Estimates, from a fitted model

For each compound: ML-estimated formation energy [eV/atom]; ML-estimated average volume per atom [Å³]
CuTh(PO4)2, -2.73 12.65
Pu1 S6 Si2, -1.19 23.1
Br1 Np1 O5, -1.62 16.70
Ca1 O4 U1 [Pbcm], -3.43 13.67
PaF₅ (protactinium pentafluoride), -3.88 15.37
Sb3 Sr1 Te10 Tl3 U1, -0.49 33.9
PaS4, -1.29 22.9
Ge1 Pr1 Sc1 Si3 U1, -0.70 20.3
Y₂.₉₉Th₀.₀₁Fe₅O₁₂, -2.59 11.85
Ir1 O5 U1, -2.25 13.57
F12 Hf2 Th1, -4.11 14.01
U3 Y5, 0.02 29.2
LaPo (lanthanum polonide), -1.55 35.0
AmBr₃ (americium tribromide), -2.00 29.6
Cl1 O8 Rb1 Th2, -2.52 15.82
S4 Te1 U1, -0.89 24.8
ThTe2, -1.40 30.8
U₀.₂₅Mo₀.₇₅O₃, -2.28 15.69
Cd2 Th1, -0.23 25.4
O6 Te1 U1, -2.21 14.81
Ho₂.₉₂Th₀.₀₈Fe₅O₁₂, -2.60 11.85
Cs2 F6 Na1 Pu1, -3.49 19.16
Al3 B2 N8 U2, -1.44 11.15